| formula | symmetry | system | functional | remark | result |
|---|---|---|---|---|---|
| Pd(001) on SnO(001) (litharge structure) | - | - | ML-r2SCAN+rVV10 with HSE06 band edges | - | electron injection barrier 0.01 eV |
| P42/mnm MnO2(110) on P63/mmc WS2(0001) | - | - | ML-r2SCAN+rVV10 with HSE06 band edges | - | band offset VBM(MnO2) − VBM(WS2) -1.48 eV |
| BeCl2 (beryllium chloride) | R-3m | Be_i diffusion, ion charge: 2, path: the easiest | ML-r2SCAN+U+rVV10 on a learned potential's paths | - | barrier height for migration 0.57 eV |
| MoC(10-10) [P-6m2]/Nb3Si2(100) [P4/mbm] junction | - | - | ML-r2SCAN+rVV10 | this method failed a lab check | separation work 4.28 J/m² |
| Al0.4375Ga0.5625As0.4375P0.5625/Al0.625Ga0.375As on ZnS(110) | - | - | ML-HSE06 + SOC | this method failed a lab check | band offset VBM(Al0.4375Ga0.5625As0.4375P0.5625) − VBM(Al0.625Ga0.375As) -0.29 eV |
| Lu3CuO5 (lutetium copper oxide) | P-3c1 | - | ML-HSE06 hybrid DFT | - | static relative permittivity 12.4 |
| amorphous Co40Y27Ta19Hf14 | - | - | ML-r2SCAN meta-GGA | a learned potential made the glass | per-atom formation energy 0.05 eV per atom |
| MgF2(101) [P42/mnm] on top of Nd4Ti3O12(01-12) [R-3] | - | - | ML-r2SCAN+rVV10 with HSE06 band edges | 4f levels left out | band offset VBM(MgF2) − VBM(Nd4Ti3O12) -2.83 eV |
| Li2CoSnO4 (lithium cobalt tin oxide) | C2 | - | ML-r2SCAN+U | - | electron effective mass 0.44 m0 |
| GaAl2As3O12 | C2 | - | ML-r2SCAN, quasi-harmonic to first order | - | mean linear thermal expansion coefficient at 300 K from r2SCAN 7.0 ×10⁻⁶ K⁻¹ |
| Sr7LiCoMo3O17 | I4/mcm | - | ML-r2SCAN+U and HSE06 | - | static relative permittivity 32.0 |
| C10H11BrO4S | P2/m | - | ML-r2SCAN+rVV10 | - | formation energy from the elements -0.28 eV per atom |